# Learned estimates of DFT results for materials that may not exist (not simulated directly)

Ga in Al at 850 K
functional: ML-DFT (r2SCAN)
free energy of segregation to grain boundaries: -0.24 eV